ML-r2SCAN with HSE06 band edges gives interstitial O in ZnTeO4·H2O [C2/c] (remark: further charges may be stable) a (0/+1) donor level above the valence band of 1.51 eV.
ML-HSE06 gives zirconium on the strontium site in SrZrTe3 [Pnma] (remark: further charges may be stable) a (0/+1) donor level above the valence band of 0.47 eV.
ML-r2SCAN+rVV10 with HSE06 band edges gives the zinc self-interstitial in HgZn3Te4 [I-42m] (remark: further charges may be stable) a (0/+1) donor level above the valence band of 1.10 eV.
ML-HSE06 predicts that S on F's site in AgAuF4 [C2/c] (remark: further charges may be stable) has a (0/+1) donor level above the valence band of 0.73 eV.
ML-HSE06 gives chlorine incorporated on the oxygen sublattice in InSbO4 [P2_1/c] (remark: further charges may be stable) a (0/+1) donor level above the valence band of 2.73 eV.
ML-DD-RSH-CAM predicts that fluorine incorporated on the oxygen sublattice in BaLa2PdO5 [P4/mbm] (remark: further charges may be stable) has a (0/+1) donor level above the valence band of 3.69 eV.
ML-HSE06 gives interstitial O in MgO [P63mc] (remark: further charges may be stable) a (0/+1) donor level above the valence band of 0.53 eV.
ML-r2SCAN+rVV10 with HSE06 band edges predicts that Hf on Bi's site in SrMg2Bi2 [P-3m1] (remark: further charges may be stable) has a (0/+1) donor level above the valence band of 0.10 eV.
ML-DD-RSH-CAM gives the lead self-interstitial in Pb7SiTe8 [Fm-3m] (remark: further charges may be stable) a (0/+1) donor level above the valence band of 0.64 eV.
ML-HSE06 predicts that tellurium incorporated on the oxygen sublattice in sanmartinite (ZnWO4) (remark: further charges may be stable) has a (0/+1) donor level above the valence band of 2.52 eV.
ML-HSE06 predicts that the hydrogen interstitial in o-HfO2 [Pca2_1] (remark: further charges may be stable) has a (0/+1) donor level above the valence band of 4.20 eV.
ML-r2SCAN with HSE06 band edges predicts that P on C's site in Si3C2 [Pnna] (remark: further charges may be stable) has a (0/+1) donor level above the valence band of 1.62 eV.
ML-HSE06 predicts that niobium incorporated on the molybdenum sublattice in LiInMo3O8 [P3m1] (remark: further charges may be stable) has a (0/+1) donor level above the valence band of 0.80 eV.
ML-HSE06 predicts that the hydrogen interstitial in Cd3ZnO4 [Pmn2_1] (remark: further charges may be stable) has a (0/+1) donor level above the valence band of 1.27 eV.
ML-r2SCAN with HSE06 band edges gives a missing cesium atom in Cs4HgAs2 [R-3m] (remark: further charges may be stable) a (0/+1) donor level above the valence band of 0.18 eV.
ML-r2SCAN with HSE06 band edges gives a missing bismuth atom in Gd3ScBiO8 [Cm] (remark: further charges may be stable) a (0/+1) donor level above the valence band of 0.62 eV.
ML-HSE06 predicts that yttrium incorporated on the cadmium sublattice in HgCd2S2Se [Cmc2_1] (remark: further charges may be stable) has a (0/+1) donor level above the valence band of 1.37 eV.
ML-DD-RSH-CAM gives titanium incorporated on the aluminum sublattice in Al2Se3 [Cc] (remark: further charges may be stable) a (0/+1) donor level above the valence band of 0.40 eV.
ML-HSE06 predicts that fluorine incorporated on the oxygen sublattice in Na3OBr [Pm-3m] (remark: further charges may be stable) has a (0/+1) donor level above the valence band of 3.28 eV.
ML-HSE06 gives interstitial Hf in Ba4HfO6 [R-3c] (remark: further charges may be stable) a (0/+1) donor level above the valence band of 4.22 eV.
ML-r2SCAN with HSE06 band edges predicts that yttrium on the zirconium site in Y4Zr3O12 [P-1] (remark: further charges may be stable) has a (0/+1) donor level above the valence band of 0.69 eV.
ML-DD-RSH-CAM gives O vacancy in Ba2OSe [I-42d] (remark: further charges may be stable) a (0/+1) donor level above the valence band of 3.32 eV.
ML-r2SCAN with HSE06 band edges gives N on O's site in Y3IrO6 [R-3] (remark: further charges may be stable) a (0/+1) donor level above the valence band of 0.53 eV.
ML-HSE06 predicts that S on As's site in RbNa2As [Fm-3m] (remark: further charges may be stable) has a (0/+1) donor level above the valence band of 1.42 eV.